rhombohedral Rb4CdI6(01-12) (No. 167) (from the bulk band edges) was studied in ML-r2SCAN+rVV10, where its IP equals 5.34 eV.